Estimates, from a fitted model

ML-estimated lattice parameter a [angstroms]
Ce2 Sn1 [P6_3/mmc] 5.072
SbNi3Pb [Pm-3m] 4.349
Ga1 Hf1 Pd2 [Fm-3m] 6.37
As5 Sc3 Zr1 [P6_3/mcm] 8.09
Al5 Ce1 Cu7 [I4/mmm] 7.03
Mn0.05Co0.95Sb2O6 [P42/mnm] 4.727
La0.75Y0.25Cu1.25As2 [I4/mmm] 4.988
Ag1 Bi1 [Pm-3m] 3.949
Gd1.6Y0.4Zn6Ge3 [P-62m] 8.70
lithium hexachlorozirconate [Fm-3m] 7.91
Ga8Ni [I4/mmm] 8.25
Ba3 Fe2 O5 P2 Sc2 [I4/mmm] 4.022
Pb0.26Sr0.74SeO3 [Pm-3m] 7.78
Tm5P1.58Ge1.42 [P6_3/mcm] 8.07
Ag1 Al1 Er1 [P-62m] 7.37
Ni2.5Fe0.5In0.01Ge0.97S0.02 [Pm-3m] 4.356